Surrogate-model predictions

surrogate r2SCAN+rVV10 predicts that Fd-3m LuIr2(110) on P63/mmc Cr2AlC(0001) has a work of separation (WoS) of 4.71 J/m2.